Within ML-r2SCAN on a learned potential's paths, Sr migration by the interstitial mechanism in Sr3La2O5S in P4/mmm (charge: 2, path: the easiest) is found to have a migration barrier of 0.52 eV.
Within an ML model of a dielectric-dependent hybrid + spin-orbit coupling, SrZr0.5Hf0.5O3/SrSnO3 on NdGaO3(001) (remark: this method failed a lab check) is found to have a hole barrier from the first layer into the second of 0.35 eV.
Within ML-r2SCAN+rVV10 with HSE06 band edges, monolayer WSSe (Se side down) on Cu3Au(111) (remark: this method failed a lab check) is found to have an electron barrier of 0.91 eV.
The Li–W antisite pair in lithium ditungstate in P-1 (charge: 0) was studied in ML-r²SCAN, where its energy to exchange two nearby atoms equals 3.22 eV.